At the ML-r2SCAN with HSE06 band edges level, Zr₂Si/AlGaN₂(0001̄) (remark: this method failed a lab check) shows a Schottky barrier height for electrons of 1.62 eV.

According to ML-r2SCAN with HSE06 band edges, YGa2 on SiGe(001) (remark: this method failed a lab check) has a Schottky barrier height for electrons of 0.38 eV.

At the ML-r2SCAN with HSE06 band edges level, Zr₅Ge₃/GaN(101̄0) (remark: this method failed a lab check) shows a Schottky barrier height for electrons of 0.81 eV.

At the ML-r2SCAN with HSE06 band edges level, Pt3Sn on Ge(111) (remark: this method failed a lab check) shows a Schottky barrier height for electrons of 0.71 eV.

At the ML-r2SCAN with HSE06 band edges level, Sb/diamond(111) (remark: this method failed a lab check) shows a Schottky barrier height for electrons of 3.98 eV.

According to ML-r2SCAN with HSE06 band edges, NiSi₂/SiGe(110) (remark: this method failed a lab check) has a Schottky barrier height for electrons of 0.66 eV.

According to ML-r2SCAN with HSE06 band edges, RhO₂/Cd₂SeTe(001) (remark: this method failed a lab check) has a Schottky barrier height for electrons of 0.56 eV.

According to ML-r2SCAN with HSE06 band edges, Nb₃Pt/Si(110), with W segregation (remark: this method failed a lab check) has a Schottky barrier height for electrons of 0.45 eV.

According to ML-r2SCAN with HSE06 band edges, AuSn on ZnS(001) (remark: this method failed a lab check) has a Schottky barrier height for electrons of 1.55 eV.

According to ML-r2SCAN with HSE06 band edges, Co₂Si/GaN(101̄0) (remark: this method failed a lab check) has a Schottky barrier height for electrons of 1.03 eV.

At the ML-r2SCAN with HSE06 band edges level, AuSb₂/Si(001), with Er segregation (remark: this method failed a lab check; 4f levels left out) shows a Schottky barrier height for electrons of 0.32 eV.

At the ML-r2SCAN with HSE06 band edges level, ScSb/Ge(111) (remark: this method failed a lab check) shows a Schottky barrier height for electrons of 0.35 eV.

According to ML-r2SCAN with HSE06 band edges, Co/H-terminated diamond(111) (remark: this method failed a lab check) has a Schottky barrier height for electrons of 4.74 eV.

At the ML-r2SCAN with HSE06 band edges level, CuSe₂/F-terminated diamond(111) (remark: this method failed a lab check) shows a Schottky barrier height for electrons of 1.54 eV.

At the ML-r2SCAN with HSE06 band edges level, V2Ga5 on diamond(110) (remark: this method failed a lab check) shows a Schottky barrier height for electrons of 4.29 eV.

According to ML-r2SCAN with HSE06 band edges, PdCu/InP(110) (remark: this method failed a lab check) has a Schottky barrier height for electrons of 0.37 eV.

At the ML-r2SCAN with HSE06 band edges level, YZn₁₂/3C-SiC(110) (remark: this method failed a lab check) shows a Schottky barrier height for electrons of 0.76 eV.

According to ML-r2SCAN with HSE06 band edges, LaPb₃/AlGaN₂(0001) (remark: this method failed a lab check) has a Schottky barrier height for electrons of 1.64 eV.

At the ML-r2SCAN with HSE06 band edges level, YCu₂/Ge(001) (remark: this method failed a lab check) shows a Schottky barrier height for electrons of 0.25 eV.

At the ML-r2SCAN with HSE06 band edges level, LaSe/c-BN(110) (remark: this method failed a lab check) shows a Schottky barrier height for electrons of 1.80 eV.

According to ML-r2SCAN with HSE06 band edges, TiCu/α-Ga₂O₃(0001) (remark: this method failed a lab check) has a Schottky barrier height for electrons of 0.00 eV.

According to ML-r2SCAN with HSE06 band edges, YPt₃/α-Ga₂O₃(0001) (remark: this method failed a lab check) has a Schottky barrier height for electrons of 0.70 eV.

At the ML-r2SCAN with HSE06 band edges level, MoNi₄/InGaAs₂(001) (remark: this method failed a lab check) shows a Schottky barrier height for electrons of 0.00 eV.

At the ML-r2SCAN with HSE06 band edges level, VSn₂/AlSb(001) (remark: this method failed a lab check) shows a Schottky barrier height for electrons of 1.08 eV.